Estimated by a model fitted to DFT

According to ML-predicted DFT-HSE06, hydrogen in an interstitial position complexed with a substitutional manganese impurity at the hafnium site in monoclinic hafnia (remark: shallow levels aren't counted) has a donor level (+/0) above E<sub>v</sub> of 1.45 eV.

At the estimated DFT-HSE06 level, hydrogen in an interstitial position complexed with a substitutional niobium impurity at the aluminum site in alpha-aluminum oxide in #167 (remark: shallow levels aren't counted) shows a double acceptor level (-/2-) above E<sub>v</sub> of 7.65 eV.